Surrogate-model predictions

| compound | method | remark | result |
|---|---|---|---|
| film of BeSe(100) (F-43m) on PrAlO3(11-20) (R-3c) | estimated r2SCAN+rVV10 | - | work of separation (WoS) 1.57 J/m² |
| Fm-3m Au(111) on P42/mnm SnO2(100) | estimated r2SCAN+rVV10 | this method failed a lab check: work of separation | work of separation (WoS) 0.76 J/m² |
| film of Co2Al9(101) (P2_1/c) on WTe2(001) (Pmn2_1) | estimated r2SCAN+rVV10 | - | work of separation (WoS) 1.12 J/m² |
| film of CaH2(001) (Pnma) on Cu2O(111) (Pn-3m) | estimated r2SCAN+rVV10 | - | work of separation (WoS) 1.34 J/m² |
| film of V(110) (Im-3m) on MoO2(100) (P4_2/mnm) | estimated r2SCAN+rVV10 | - | work of separation (WoS) 4.53 J/m² |
| film of MgPd(100) (Pm-3m) on CaCl2(100) (Pnnm) | estimated r2SCAN+rVV10 | this method failed a lab check: work of separation | work of separation (WoS) 0.52 J/m² |
| film of Ni2Si(001) (Pnma) on TaN(10-10) (P-62m) | estimated r2SCAN+rVV10 | - | work of separation (WoS) 3.8 J/m² |
| film of ScB2(0001) (P6/mmm) on Zr2Ni(110) (I4/mcm) | estimated r2SCAN+rVV10 | - | work of separation (WoS) 7.56 J/m² |
| Au(001)/PbF2(110) stack | estimated r2SCAN+rVV10 | this method failed a lab check: a work of adhesion's change between two substrates | interfacial cleavage energy 0.57 J/m² |
| P4/mbm V3B2(201) on F-43m LiZnP(110) | estimated r2SCAN+rVV10 | this method failed a lab check: work of separation | work of separation (WoS) 2.6 J/m² |
| film of ScAl3(110) (Pm-3m) on Sr2TiO4(001) (I4/mmm) | estimated r2SCAN+rVV10 | this method failed a lab check: work of separation | work of separation (WoS) 1.76 J/m² |
| film of Mo(100) (Im-3m) on LaBr3(11-20) (P6_3/m) | estimated r2SCAN+rVV10 | this method failed a lab check: work of separation | work of separation (WoS) 0.89 J/m² |
| film of RuAl(100) (Pm-3m) on MgRh2O4(110) (Fd-3m) | estimated r2SCAN+rVV10 | this method failed a lab check: work of separation | work of separation (WoS) 4.06 J/m² |
| CuAu(101)/CoSi(110) stack | estimated r2SCAN+rVV10 | this method has passed no lab check, and failed one on pairs that react | interfacial cleavage energy 2.49 J/m² |
| film of SrMg2As2(0001) (P-3m1) on Ge2Sb2Te5(0001) (P-3m1) | estimated r2SCAN+rVV10 | - | work of separation (WoS) 0.55 J/m² |
| film of LaZn(110) (Pm-3m) on Tm(10-10) (P6_3/mmc) | estimated r2SCAN+rVV10 | - | work of separation (WoS) 2.08 J/m² |